Properties predicted by machine learning for real and hypothetical materials:

Crystal & Symmetry & Method & Highest polar LO phonon frequency [cm⁻¹] \\
\hline
ordered Al₀.₀₆₂₅In₀.₄₃₇₅Ga₀.₅Sb₀.₅P₀.₅ & #160 & ML-r2SCAN and r2SCAN+rVV10 & 377 \\
Ca₃InCl₃F₆ & #176 & ML-r²SCAN & 475 \\